Machine-learning estimates, not calculations

ML-predicted r²SCAN+rVV10 gives P-6m2 WC(11-20) on Ima2 Ca2Al2O5(010) (remark: this method failed a lab check: work of separation) a work per unit area to separate the interface into two free surfaces of 2.3 J/m2. ML-predicted r²SCAN+rVV10 predicts that Pm-3m YbIn (111) covered by Pm-3m MgAu (111) has a work per unit area to separate the interface into two free surfaces of 2.08 J/m2.